# Estimates from a network trained on simulations (not first-principles results)

[ML-DFT-r2SCAN] LaInF₆ (space group No. 225): Debye temperature of the mean phonon frequency = 422 K